Estimated by a model fitted to DFT

estimated HSE06 predicts that a complex of F in place of one O atom and S on the O site in Hf0.5Zr0.5O2 in hafnia's polar orthorhombic form, with Hf and Zr in alternate (001) planes (remark: shallow levels aren't counted) has a ε(+1/-1) above the valence band maximum of 5.17 eV.